Surrogate-model predictions for materials that may not exist (not calculations):

With ML-HSE06+SOC, we obtain for In0.125Al0.375Ga0.5N/In0.25Al0.75N on ZnO(0001) (remark: this method failed a lab check) an electron barrier from the first layer into the second of 0.07 eV.